Approximate values from a learned model (not first-principles results)

With ML-DFT-HSE06, we obtain for amorphous Mg55Ti24Al21 oxynitride with 35% N (remark: a learned potential made the glass) a predicted energy gap including band tails of 3.42 eV.
With ML-r²SCAN+rVV10, we obtain for Pb(111) on B-ended TiB2(0001) (aluminium diboride structure) (remark: this method failed a lab check) a reversible work per unit area to separate the interface into two free surfaces of 2.09 J/m².
With ML-DFT-r2SCAN, we obtain for the (201̄) surface of W₄Ge₃ (C2/m) a surface energy of 1.49 J/m².
Calculations on Ga₁₂Ge₂₀Sb₅Se₁₃S₅₀ glass (at.%) with ML-DFT-HSE06 (remark: a learned potential made the glass) yield a predicted Eg (without band tails) of 2.62 eV.
Calculations on TlSb(SO₄)₂ (R3̄) with ML-DFT-r2SCAN yield a hole effective mass mh* of 4.6 m_e.
Calculations on Ba₈SiTi₇O₂₄ (P2₁) with ML-r²SCANh (remark: without LO-TO splitting) yield a highest-frequency Γ mode without LO–TO splitting of 934 cm⁻¹.
Calculations on Bi vacancy in LaTe3Bi3 (R-3) (in the growth that favours it most) with ML-r²SCAN+rVV10 with HSE06 band edges (remark: further charges may be stable) yield a ΔHf (EF = E_VBM + Eg/2) of 0.84 eV.
Calculations on the (102) surface of MgGeAs₂ (I4̄2d) with ML-RPBE yield a RPBE adsorption energy of C of 3.73 eV.
With ML-DFT-HSE06, we obtain for ZnAlSbTe (R3m) a predicted electronic band gap of 2.07 eV.
Calculations on Mn₄Ga₇B₂W₂ (P4/mmm) with ML-DFT-r2SCAN yield an intrinsic resistivity at 300 K of 56 uOhm cm.
Calculations on amorphous SiO2/HfO2 with an oxide layer of 75% Dy and 25% Na with ML-DFT-r2SCAN (remark: a learned potential made the glass; this method failed a lab check; the HfO2 is largely crystalline) yield a threshold voltage shift of -0.805 V.
Calculations on an amorphous SiO₂–HfO₂ dielectric stack incorporating a layer of P–Eu–O with cation fractions of 75% P and 25% Eu with ML-DFT-r2SCAN (remark: a learned potential made the glass; this method failed a lab check; the HfO2 is largely crystalline) yield a threshold voltage shift of -0.468 V.